A fitted model's guesses for real and hypothetical materials.

At the ML-r2SCAN+rVV10 level, orthorhombic ordered Ba<sub>0.5</sub>Sr<sub>0.5</sub>Te<sub>0.5</sub>Se<sub>0.25</sub>S<sub>0.25</sub> (space group #58) (T/K = 300) shows a LTC along the c-axis of 3.18 W/(m K).
At the ML-r2SCAN level, trigonal RhFeTi<sub>4</sub> (space group #156) shows a net spin moment of 0.001 Bohr magnetons per atom.
According to ML-r2SCAN+rVV10 shifted to the HSE06 gap, triclinic C<sub>13</sub>H<sub>14</sub>FeO<sub>5</sub> (space group #2) has a 589 nm absorption coefficient due to k-conserving transitions of 0.0 per μm.
According to ML-r2SCAN, monoclinic Dy<sub>2</sub>O<sub>6</sub>Se (space group #15) (T/K = 300) has a phonon frequency below which 50% of the heat is carried of 64.3 cm-1.
According to ML-r2SCAN+rVV10, Ta<sub>5</sub>N<sub>6</sub>(10-12) [P6<sub>3</sub>/mcm] grown on Cu(111) [Fm-3m] has a contact potential difference V<sub>CPD</sub> of -1.21 eV.
According to ML-r2SCAN, tetragonal Ga<sub>2</sub>ZnPdLa (space group #119) has a cohesive energy (E<sub>coh</sub>) of 3.72 eV/atom.
According to ML-r2SCAN, monoclinic FeSb<sub>2</sub>O<sub>6</sub>F (space group #15) has a m<sub>h</sub>* (DOS) of 6.2 m₀.
At the ML-r2SCAN level, tetragonal Ga<sub>5</sub>Cu<sub>12</sub>Y<sub>2</sub> (space group #119) shows a bulk modulus −V(∂P/∂V) of 127 GPa.
At the ML-r2SCAN+U level, triclinic MoFe<sub>2</sub>SiO<sub>6</sub> (space group #1) (T/K = 300) shows a LTC along the c-axis of 7.8 W/(m K).
According to ML-r2SCAN, triclinic Co<sub>4</sub>Ga<sub>5</sub>Lu<sub>3</sub>Ge<sub>7</sub> (space group #1) has a worst-axis resistivity scaling figure of merit ρ<sub>0</sub> × λ of 66 ×10⁻¹⁶ Ω m².
At the ML-r2SCAN level, tetragonal Ga<sub>2</sub>InTi<sub>9</sub> (space group #123) shows a reflectivity at 450 nm of 53.1 %.
At the ML-r2SCAN level, cubic Sc<sub>4</sub>As<sub>3</sub> (space group #220) shows a bulk modulus −V(∂P/∂V) of 94 GPa.